At the ML-r2SCAN+rVV10 with HSE06 band edges level, the cubic ScPd₃(100)/monoclinic HgCdO₂(11-1) interface (remark: this method failed a lab check) shows an n-type barrier height of -0.04 eV.